A fitted model's guesses for materials that may not exist (not simulated directly)

When YTa₃ [R3̄m, no. 166] is calculated with ML-DFT (r2SCAN), the vibrational free energy (1000 K) is -468 meV/atom.